* Hg0.1875Zn0.8125S0.75Te0.25/GaAs0.5625P0.4375 on Ge(001): ML-HSE06+SOC (remark: this method failed a lab check) barrier height for holes going from Hg₀.₁₈₇₅Zn₀.₈₁₂₅S₀.₇₅Te₀.₂₅ to GaAs₀.₅₆₂₅P₀.₄₃₇₅ -0.47 eV
* rhombohedral Ba₇Mn(BO₃)₆ (R3̄): ML-HSE06 hybrid DFT ε_∞ 3.36
* tetragonal Y₂CoCuC (P4/mmm): ML-r2SCAN meta-GGA G 59 GPa
* hexagonal Ta₂C (ditantalum carbide) (P6₃mc), (0001) facet: ML-RPBE N adsorption energy (RPBE) -2.22 eV
* cubic Li₂V₉PdS₁₂(211) surface (F4̄3m): ML-RPBE H adsorption energy (RPBE) -0.12 eV
* monoclinic KAlTi₂O₆ (C2/c): ML-r2SCAN meta-GGA bulk modulus B_0 67 GPa
* amorphous Zn62Sn31Sb7 oxide: ML-r2SCAN meta-GGA (remark: a learned potential made the glass) zero-frequency dielectric constant 14.5
* Sn (Fd-3m), dilute Al solute: ML-r2SCAN meta-GGA enthalpy of solution from the pure element 0.39 eV
* GaPO₄(011̄2) with a CoAl(110) overlayer: ML-r2SCAN+rVV10 (remark: this method failed a lab check) work of separation 1.15 J m⁻²
* Cr₃Ge on a Cd₂SeTe(110) substrate: ML-r2SCAN meta-GGA specific interfacial energy 1.72 J m⁻²
* monoclinic CoSn₂P₃ (Cc), Co self-interstitial (Coᵢ), in the growth limit that most favours this defect: ML-r2SCAN with HSE06 band edges (remark: further charges may be stable) E_form (E_F at midgap) 2.37 eV
* ZnGeO3 (R3c), Cl on O's site: ML-HSE06 hybrid DFT (remark: further charges may be stable) (0/+) charge transition level above the VBM 3.70 eV